zinc molybdenum oxide (ZnMoO4) (P-1), (01-1) facet by ML-DFT-r2SCAN → ionization potential 7.5 eV
ReCa3O6Cl3 (P63/m), (10-10) facet by ML-r2SCAN+rVV10 → ionization potential 7.0 eV